Surrogate-model predictions

Formula & Theory & Remark & Work of separation [J/m²] \\
\hline
Hf3Al3C5(0001)/InAs(110) & ML-predicted r2SCAN+rVV10 & this method failed a lab check: work of separation & 1.79 \\